{"compound": "Y4RuTi3", "space_group": "P4/mmm", "system": "Ti and Ru on each other's sites, charge: 0", "method": "ML-DFT-r2SCAN", "formation energy of a close antisite pair [eV]": 0.21}
{"compound": "intermetallic YScRuIr", "space_group": "F-43m", "system": "single Y ↔ Ru site swap, charge: 0", "method": "ML-DFT-r2SCAN", "formation energy of a close antisite pair [eV]": 2.47}
{"compound": "Sr2Nb6Al3VPd", "space_group": "Cmce", "system": "single Al ↔ Pd site swap, charge: 0", "method": "ML-DFT-r2SCAN", "formation energy of a close antisite pair [eV]": 0.38}
{"compound": "ordered Mg0.5Hg0.25Cd0.25S", "space_group": "I-42m", "system": "single Cd ↔ Hg site swap, charge: 0", "method": "ML-DFT-r2SCAN", "formation energy of a close antisite pair [eV]": -0.05}